InGaO$_3$(11-20)/BaMg$_2$P$_2$(10-11) heterojunction
functional: ML-r²SCAN+rVV10 with HSE06 band edges
CBO (InGaO$_3$ relative to BaMg$_2$P$_2$): -1.1 eV

Ag$_3$PS$_4$(010)/TiS$_2$(0001) heterojunction
functional: ML-r²SCAN+rVV10 with HSE06 band edges
CBO (Ag$_3$PS$_4$ relative to TiS$_2$): 1.5 eV

CaO(100)/SrSb$_2$O$_6$(10-12) heterojunction
functional: ML-r²SCAN+rVV10 with HSE06 band edges
CBO (CaO relative to SrSb$_2$O$_6$): 2.1 eV

P212121 BaSiO3(001) on Fd-3m Si(100), fit 2
functional: ML-r²SCAN+rVV10 with HSE06 band edges
CBO (BaSiO$_3$ relative to Si): 1.1 eV

SrF$_2$(111)/InSb(100) heterojunction
functional: ML-r²SCAN+rVV10 with HSE06 band edges
CBO (SrF$_2$ relative to InSb): 3.0 eV

orthorhombic BiVO$_4$(001)/LaGaO$_3$(001) heterojunction, lattice match 2
functional: ML-r²SCAN+rVV10 with HSE06 band edges
CBO (BiVO$_4$ relative to LaGaO$_3$): -2.0 eV

P-4m2 AlGaAs2(100) [zincblende (110)] on F-43m CdS(110)
functional: ML-r²SCAN+rVV10 with HSE06 band edges
CBO (AlGaAs$_2$ relative to CdS): 1.0 eV

NaTmS$_2$(0001)/Cd$_2$GeAs$_4$(100) heterojunction
functional: ML-r²SCAN+rVV10 with HSE06 band edges
remark: 4f levels left out
CBO (NaTmS$_2$ relative to Cd$_2$GeAs$_4$): 2.1 eV

AlN(10-10)/Rb$_2$CaH$_4$(001) heterojunction
functional: ML-r²SCAN+rVV10 with HSE06 band edges
CBO (AlN relative to Rb$_2$CaH$_4$): 2.1 eV

P212121 As2O5(110) on P42/nmc ZrO2(100)
functional: ML-r²SCAN+rVV10 with HSE06 band edges
CBO (As$_2$O$_5$ relative to ZrO$_2$): -2.3 eV

RbTmS$_2$(10-11)/ScAlN$_2$(110) [wurtzite (10-10)] heterojunction
functional: ML-r²SCAN+rVV10 with HSE06 band edges
remark: 4f levels left out
CBO (RbTmS$_2$ relative to ScAlN$_2$): -1.4 eV

Zn$_2$SiO$_4$(11-20)/Bi$_2$Se$_3$(0001) heterojunction
functional: ML-r²SCAN+rVV10 with HSE06 band edges
CBO (Zn$_2$SiO$_4$ relative to Bi$_2$Se$_3$): 2.5 eV

Te(10-10)/RbDyS$_2$(0001) heterojunction
functional: ML-r²SCAN+rVV10 with HSE06 band edges
remark: 4f levels left out
CBO (Te relative to RbDyS$_2$): -2.9 eV

HfO$_2$(010) (Pbca)/BaO$_2$(110) heterojunction
functional: ML-r²SCAN+rVV10 with HSE06 band edges
CBO (HfO$_2$ relative to BaO$_2$): 1.1 eV

InSe(0001) (P6$_3$/mmc)/Cu$_2$O(111) heterojunction
functional: ML-r²SCAN+rVV10 with HSE06 band edges
CBO (InSe relative to Cu$_2$O): -1.3 eV

MnTiO$_3$(01-12)/PbZrO$_3$(001) heterojunction
functional: ML-r²SCAN+rVV10 with HSE06 band edges
CBO (MnTiO$_3$ relative to PbZrO$_3$): 0.4 eV

TiS$_3$(001)/Si(111) heterojunction
functional: ML-r²SCAN+rVV10 with HSE06 band edges
CBO (TiS$_3$ relative to Si): 0.0 eV

CuAlS$_2$(101)/VFeSb(110) heterojunction
functional: ML-r²SCAN+rVV10 with HSE06 band edges
CBO (CuAlS$_2$ relative to VFeSb): 1.0 eV

AgInTe$_2$(110)/hexagonal MoTe$_2$(0001) heterojunction
functional: ML-r²SCAN+rVV10 with HSE06 band edges
CBO (AgInTe$_2$ relative to MoTe$_2$): -0.4 eV

BiPO$_4$(10-10)/Cu$_2$GeS$_3$(010) heterojunction, lattice match 2
functional: ML-r²SCAN+rVV10 with HSE06 band edges
CBO (BiPO$_4$ relative to Cu$_2$GeS$_3$): 0.7 eV

cubic CuI(110)/ZnIn$_2$Se$_4$(100) heterojunction
functional: ML-r²SCAN+rVV10 with HSE06 band edges
CBO (CuI relative to ZnIn$_2$Se$_4$): 1.8 eV

WO$_3$(001)/SnTe(110) heterojunction
functional: ML-r²SCAN+rVV10 with HSE06 band edges
CBO (WO$_3$ relative to SnTe): -1.3 eV

Zn$_2$PN$_3$(100)/SiO$_2$(001) (I-42d) heterojunction, lattice match 2
functional: ML-r²SCAN+rVV10 with HSE06 band edges
CBO (Zn$_2$PN$_3$ relative to SiO$_2$): -1.1 eV

AlInAs$_2$(001) [zincblende (100)]/FeSi(100) heterojunction
functional: ML-r²SCAN+rVV10 with HSE06 band edges
CBO (AlInAs$_2$ relative to FeSi): -0.1 eV